Calculated results with some random noise added

approximate HSE06 run on HfO2 (space group Pca21), complex of C on the O site and Sr on the Hf site finished: -2/-3 charge-state transition energy above the VBM = 3.88 eV
approximate HSE06 run on 4H-SiC, interstitial H atom with the C monovacancy as its nearest neighbour finished: (+1/0) level measured from the valence band maximum = 1.58 eV
approximate HSE06 run on zinc-blende GaAs, single Ga atom replacing As in the first coordination shell of the Be_Ga substitutional defect (remark: at or just beyond a band edge in HSE06) finished: ε(-2/-3) above the valence band maximum = 1.27 eV
approximate HSE06 run on monoclinic ZrO2 (space group P21/c), W on the Zr site finished: transition level above valence band (+1/0) = 3.76 eV
approximate HSE06 run on diamond, complex of Mg replacing a C atom and Mg in place of one C atom (remark: Mg_C–Mg_C(+2) is lower with its parts further apart; Mg_C–Mg_C(+2) may not be converged; a lower state of Mg_C–Mg_C(+2) may be missing) finished: +2/-2 thermodynamic level (from VBM) = 1.43 eV
approximate HSE06 run on α-quartz SiO2 (space group P3221), substitutional C on the O site in the first coordination shell of a single Ga atom replacing Si (remark: C_O–Ga_Si(+1) has rearranged away from the named sites; C_O–Ga_Si can rearrange into a lower defect) finished: thermodynamic +1/0 level above the valence band = 3.84 eV